| compound | space group | system | method | remark | result |
|---|---|---|---|---|---|
| Nb3Y on amorphous ZrO2 | - | - | ML-r²SCAN | a learned potential made the glass | unrelaxed work of separation 3.8 J/m² |
| interface between Fe(110) and C(111) (diamond type) | - | - | ML-r2SCAN+rVV10 | this method failed a lab check | work of separation 2.5 J/m² |
| Y<sub>2</sub>Pd<sub>4</sub>CuGa<sub>3</sub> | Pm | - | ML-r2SCAN, quasi-harmonic to first order | - | mean linear thermal expansion at 300 K by r2SCAN 13 10⁻⁶/K |
| LaCuW<sub>2</sub>O<sub>8</sub> | P-1 | F<sub>O</sub> center | an ML model of the study of a defect (r2SCAN, against HSE06's band edges, with one trapped carrier's self-interaction removed) | further charges may be stable | defect's formation energy in mid-gap, under the growth that favours it 1.4 eV |
| monoclinic Cs₃RhCl₆ | C2/m | - | ML-HSE | - | predicted band gap 3.6 eV |
| ZrCaSi | P6<sub>3</sub>/mmc | - | ML-r²SCAN | - | resistivity at 300 K 57 μΩ cm |
| Te<sub>8</sub>MoO<sub>11</sub>F<sub>26</sub> | Pn-3 | - | ML-r²SCAN | - | electronic permittivity by r2SCAN 2.7 |
| Mg<sub>6</sub>Fe<sub>2</sub>IO<sub>8</sub>F | P6<sub>3</sub>/m | - | ML-r2SCAN+U | - | shear modulus 54 GPa |
| Cs<sub>3</sub>NbS<sub>4</sub> | P-42<sub>1</sub>c | (100) face, from the bulk band edges | ML-HSE | - | ionization potential 5.1 eV |
| Zn5Se4S | Immm | N on Se's site | ML-r2SCAN with HSE06 band edges | further charges may be stable | transition level above valence band (0/-1) 0.0 eV |
| TmTl(110)/LaGaO<sub>3</sub>(001) interface, coincidence cell 2 | - | - | ML-r2SCAN+rVV10 | this method failed a lab check | work of separation 2.5 J/m² |
| Cs<sub>2</sub>Ca<sub>2</sub>Al<sub>2</sub>GeO<sub>8</sub> | P-62c | - | ML-r²SCAN | without LO-TO splitting | highest zone-center phonon 895 cm-1 |
| Cs<sub>6</sub>Rb<sub>4</sub>Sn<sub>5</sub>Pb<sub>5</sub> | P6<sub>3</sub> | paired Pb-on-Sn and Sn-on-Pb antisites, charge: 0 | ML-r²SCAN | - | energy to exchange two nearby atoms 0.0 eV |
| Ti8SnGeSb | I4mm | - | ML-r²SCAN | - | predicted band gap 0.0 eV |
| LaNd<sub>4</sub>Bi<sub>3</sub>Te<sub>12</sub> | Pna2<sub>1</sub> | at 300 K | ML-r2SCAN+rVV10 | - | isotopically pure lattice thermal conductivity 0.8 W/(m K) |
| In<sub>x</sub>Ga<sub>1−x</sub>As (x = 0.375)–GaAs<sub>1−x</sub>P<sub>x</sub> (x = 0.0625) heterointerface on GaAs(001) | - | - | ML-HSE06 + SOC | this method failed a lab check | electron barrier from the first layer into the second 0.4 eV |
| InAs–In<sub>x</sub>Al<sub>1−x</sub>As (x = 0.4375) heterointerface on GaAs(001) | - | - | ML-HSE06 + SOC | this method failed a lab check | electron barrier from the first layer into the second 0.8 eV |
| Re<sub>8</sub>Te<sub>8</sub>O<sub>8</sub>ICl<sub>31</sub> | P1 | - | ML-HSE06+D3 | - | predicted band gap 2.3 eV |
| InAs<sub>1−x</sub>P<sub>x</sub> (x = 0.3125)–InAs<sub>1−x</sub>P<sub>x</sub> (x = 0.75) heterointerface on GaAs(001) | - | - | ML-HSE06 + SOC | this method failed a lab check | electron barrier from the first layer into the second 0.2 eV |
| BaPd(010)/Bi<sub>2</sub>TeO<sub>5</sub>(100) interface | - | - | ML-r2SCAN+rVV10 | this method failed a lab check | work of separation 1.1 J/m² |
| RbIn<sub>6</sub>Ga | R-3m | - | ML-r²SCAN | - | bulk modulus 32 GPa |
| AlGa7Te3As10 | Pmma | - | ML-r2SCAN+rVV10 | - | formation energy -0.3 eV/atom |
| amorphous Hf99Fe1 oxide | - | - | ML-r²SCAN | a learned potential made the glass | static dielectric constant 19 |
| HfWC<sub>2</sub>N<sub>6</sub> | I4/m | neutral V<sub>N</sub> center, N-rich | ML-r²SCAN | - | formation energy 2.3 eV |